Estimated by a model fitted to DFT

CdTe (space group F-43m), Ca migration by the interstitial mechanism, zinc-blende, charge +2
functional: surrogate HSE06
migration barrier: 0.94 eV

SiC (space group P63mc), Ta migration by the interstitial mechanism, 4H, charge +1
functional: estimated HSE06
migration barrier: 2.44 eV